## SnMgS2 in Pnma, (101) face
ML-r²SCAN+rVV10 results
ionisation energy: 5.18 eV

## ordered Mg0.5Zn0.5Se in Pna2_1, H interstitial defect, at the chemical potential limit most favorable to the defect
ML-r²SCAN+rVV10 with HSE06 band edges results
remark: further charges may be stable
E_form (EF at midgap): 2.02 eV

## PtCu5Ga2 in P-4m2
ML-r2SCAN results
bulk elastic modulus: 165 GPa

## Hf3Ge in P4_2/n, (110) face
ML-RPBE results
RPBE adsorption energy of C: 1.12 eV

## a-Si45C40B15 (2.629 g/cm3)
ML-r²SCAN+rVV10 results
remark: a learned potential made the glass
elastic modulus: 245 GPa

## PbTi0.75Hf0.25O3/SrHfO3 heterostructure on a (001) NdScO3 substrate
an ML model of a dielectric-dependent hybrid + SOC results
remark: this method failed a lab check
barrier height for holes going from the first layer to the second layer: 1.45 eV

## film of Ir(001) on Ta2C(01−11)
ML-r²SCAN+rVV10 results
remark: this method failed a lab check
work of separation (WoS): 5.43 J/m2

## Ge(001) contacted by Sc3FeC4
ML-r²SCAN with HSE06 band edges results
remark: this method failed a lab check
n-type barrier height: 0.35 eV

## Pd4Se(100) on top of LaRhO3(110)
ML-r²SCAN+rVV10 with HSE06 band edges results
remark: this method failed a lab check
n-type barrier height: 1.05 eV

## Sn4Ca3Ba2S11 in P-1
ML-r²SCAN+rVV10 results
G: 20.0 GPa

## 1L-MoSSe (Se side down)/RuAl(110)
ML-r²SCAN+rVV10 results
energy per unit area to separate the interface into unrelaxed slabs: 1.33 J/m2

## a-La0.58Ge0.22Sc0.2O1.29N0.21
ML-r2SCAN results
remark: a learned potential made the glass
predicted electronic band gap taking tail states into account: 3.21 eV

## RbBaNbS4 in P-1
ML-r²SCAN+rVV10 results
hole effective mass: 1.86 m0

## amorphous Si60Sr34Y6 oxide
ML-HSE06 results
remark: a learned potential made the glass
predicted electronic band gap taking tail states into account: 5.46 eV

## Hf15FeN8 in Imm2
ML-r2SCAN results
G: 114 GPa

## pseudobrookite Ti2CoO5
ML-r²SCAN+U and HSE06 results
static k value: 21.5